Estimates, from a fitted model

Columns: ML-estimated forbidden gap [electron volts]; ML-estimated room-temperature thermal conductivity [W/(m K)]; ML-estimated formation enthalpy [eV atom⁻¹]; ML-estimated volume per atom [Å³]; ML-estimated dielectric constant
C4 Hg1 N4 Ni1 = 3.7 3.0 0.41 18.93 4.2
P₁.₈V₀.₂O₅ = 3.3 3.8 -2.30 12.81 5.9
Sm₀.₇La₁.₃O₃ = 5.0 2.2 -3.77 16.28 26
SrV0.7As0.3H3O5 = 3.5 1.4 -1.94 11.04 9
Cr1 Ga2 O12 Pb6 = 2.2 1.2 -1.53 16.62 26
hexagonal Pb₀.₉₇Mn₀.₀₃I₂ (No. 186) = 2.4 0.62 -0.60 41.2 19
GeS0.04Se0.96 = 1.2 1.6 -0.28 22.9 22
Ga1 O3 Sc1 = 4.9 12 -3.11 10.99 15
Cu0.99La0.01O = 1.3 6.0 -0.82 10.53 12
Be2ZnN2 = 3.6 13 -0.86 8.45 13
Br9 Cu1 Na1 Nb3 = 0.9 0.8 -1.12 26.0 7.8
tetragonal Ag2 Ni1 Se4 Sn1 (No. 82) = 0.8 0.58 -0.28 24.3 13
Al2 Na2 S6 Si1 = 4.0 1.5 -1.31 22.6 7.4
As2 Bi1 Cu1 S6 = 1.2 1.0 -0.23 22.0 27
Sr0.02Ba2.98Sn2O7 = 3.5 2.8 -2.66 15.33 17
Cu₂Si₀.₄ZnSn₀.₆Se₄ = 1.3 2.2 -0.49 22.3 11
Ag₀.₁Li₀.₉VSe₂ = 0.59 1.8 -1.05 18.23 17
Yb1.5Ho0.5O3 = 4.7 4.3 -3.82 14.16 15
monoclinic AgAsSnO₀.₁S₂.₉ (No. 14) = 1.8 0.44 -0.33 23.1 16
Na0.2K0.8Ag2PS4 = 2.9 0.46 -0.59 22.5 9
La2 N2 O2 Pt1 = 1.0 4.3 -1.99 14.89 23
SnPb2.76Ca0.24F8 = 4.6 0.65 -2.46 16.28 33
Ba1 Mn1 O5 Tb2 = 2.6 1.9 -3.29 14.43 21
Ti2P2O7 = 2.5 3.9 -2.83 12.53 11